Within ML-r²SCAN+rVV10 with HSE06 band edges, a CoB(110)/AlF$_3$(01$\bar{1}$2) stack (remark: this method failed a lab check) is found to have an electron barrier of 3.03 eV.